Within ML-r2SCAN with hybrid band edges, the a-Ta₀.₈Si₀.₂O₀.₃₆N₀.₈₃/4H-SiC interface (remark: a learned potential made the glass; this method failed a lab check) is found to have a ΔEc (Ta₀.₈Si₀.₂O₀.₃₆N₀.₈₃ relative to 4H-SiC) of -0.19 eV.